Estimated by a model fitted to DFT

[ML-predicted r²SCAN+rVV10] Pnma Ir3Si4(100) on Pm-3m CsPbCl3(100) (remark: this method failed a lab check: work of separation): work of separation = 0.79 J/m²
[ML-predicted r²SCAN+rVV10] BaZrN₂(001)/CaCd₂P₂(101̄1) junction: work of separation = 0.95 J/m²